formula	functional	remark	effective work function [eV]
Ti3Cu gate on amorphous SiO2	ML-r2SCAN meta-GGA	a learned potential made the glass; this method failed a lab check	3.8
largely disordered LaSr gate on amorphous SiO2	ML-r2SCAN meta-GGA	a learned potential made the glass; this method failed a lab check	2.9
crystalline ZrC gate on amorphous Al2O3	ML-r2SCAN meta-GGA	a learned potential made the glass; this method failed a lab check	4.3
crystalline Ti3ScC4 on amorphous HfSiO4	ML-r2SCAN meta-GGA	a learned potential made the glass; this method failed a lab check	3.8
TaMo gate on amorphous Al2O3	ML-r2SCAN meta-GGA	a learned potential made the glass; this method failed a lab check	3.9
largely disordered IrMg gate on amorphous HfO2	ML-r2SCAN meta-GGA	a learned potential made the glass; this method failed a lab check	4.0
Ta3Cd gate on amorphous Al2O3	ML-r2SCAN meta-GGA	a learned potential made the glass; this method failed a lab check	3.8
Ir3W on amorphous SiO2	ML-r2SCAN meta-GGA	a learned potential made the glass; this method failed a lab check	4.7